Surrogate-model predictions for materials that may not exist (not first-principles results)

At the ML model of a dielectric-dependent hybrid with spin–orbit coupling level, a sodium tantalate/sodium antimonate heterostructure, pseudomorphic on KTaO$_{3}$(001) (remark: this method failed a lab check) shows a valence band step from NaSbO$_{3}$ to NaTaO$_{3}$ of 0.4 eV.

According to ML-r2SCAN, amorphous Co$_{75}$B$_{8}$Ge$_{7}$Zn$_{10}$ (remark: a learned potential made the glass; the modulus is about 15% above a fully relaxed glass's) has a modulus of elasticity of 140 GPa.

At the ML-r²SCAN+rVV10 with HSE06 band edges level, monolayer MoSe2 on PtTe (remark: this method failed a lab check) shows an n-SBH of 1.0 eV.

At the ML-r²SCAN+rVV10 with HSE06 band edges level, cubic scandium trialuminide (110) on hexagonal boron nitride (0001) (remark: this method failed a lab check) shows an n-SBH of 1.6 eV.